These calculated values have been blurred a little, so none is exact

Crystal	Symmetry	Case	Method	Remark	Binding energy (positive = bound) for Fermi level at the host's own trapped hole's level [eV]
monoclinic HfO$_{2}$	P2$_{1}$/c, #14	La–In defect pair (La$_\text{Hf}$–In$_\text{Hf}$)	approximate HSE	the host may rearrange around In_Hf–La_Hf(+2); the host may rearrange around In_Hf(+1); the host may rearrange around La_Hf(+2)	0.96